Surrogate-model predictions

{"compound": "film of cubic YMg (100) on hexagonal YB2 (10-11)", "method": "ML-r2SCAN+rVV10", "separation work [J m⁻²]": 2.2}
{"compound": "film of tetragonal BaTiO3 (100) on orthorhombic PtF4 (100)", "method": "ML-r2SCAN+rVV10", "separation work [J m⁻²]": 1.6}